These calculated values have been blurred a little, so none is exact

baddeleyite-type hafnium dioxide, S–Li defect pair (S_O–Li_i) by approximate hybrid DFT (HSE06) (remark: a level of S_O–Li_i may be missing) → binding energy E_b for E_F = E_v + E_g/2 (positive = bound) 0.19 eV
4H-SiC (P63mc), Al on Si's site next to Al on Si's site by approximate hybrid DFT (HSE06) → (0/−) acceptor level above the valence band 0.26 eV